About these data: all values are estimated by a machine-learned model of the named method and are neither calculated nor measured. Some random noise has been added.

The pairing energy (isolated neutral defects minus neutral pair, positive if bound) that surrogate HSE06 assigns to a complex of S at an interstitial site and an extra Li atom between lattice sites at nearest-neighbour separation in HfZrO4 (Pc) is about 3.5 eV.
Q: What is the surrogate HSE06 neutral-pair binding energy for an empty O lattice site and As at a site normally held by O in adjacent positions in the Al2O3 (C2/m) lattice? A: 2.25 eV.
For the defect-pair binding energy for Sc2O3 (Ia-3) with Si on the O sublattice sitting right next to a single Si atom replacing O (remark: all defects neutral), the surrogate HSE06 value is about 0.7 eV.
Estimated defect-defect binding energy for the nearest-neighbour configuration of W at an interstitial site and Br at a site normally held by S in bulk 2H-WS2 (remark: all defects neutral) (surrogate HSE06): -0.1 eV.
The predicted association energy (energy released on pairing, with all species neutral) for Au occupying one Ce site and an interstitial Zn atom side by side in fluorite CeO2, using surrogate HSE06, is 4.59 eV.
For an empty As lattice site next to interstitial Mn in In0.5Ga0.5As, with In and Ga in alternate (001) planes (the real alloy is mostly random), we find the surrogate HSE06 binding energy (cost of moving the two defects far apart, all species neutral) to be about 1.59 eV.
Our surrogate HSE06 estimate of the defect-pair binding energy (all species neutral, positive for attraction) for the 1NN complex of an interstitial Zn atom with substitutional Sn on the Ga site in GaSb is 0.7 eV.
As for one W atom in an interstitial position as a nearest neighbour of Hf on a host lattice site in C, the pair binding energy (energy of the isolated neutral defects minus that of the neutral pair) with surrogate HSE06 comes out at about 3.1 eV.
If surrogate HSE06 is used for B at a site normally held by Si immediately neighbouring a single Sc interstitial in 4H-SiC (remark: all defects neutral), the resulting binding energy is 4.57 eV.
[surrogate HSE06] The pairwise binding energy for the P_O substitutional defect and the Mn_i defect side by side in HfO2 (Pca21) (remark: all defects neutral) is 4.1 eV.
If you need the defect-defect binding energy for substitutional Bi on the O site adjacent to a single Pt interstitial in HfSiO4 (remark: all defects neutral), surrogate HSE06 gives 6.1 eV.
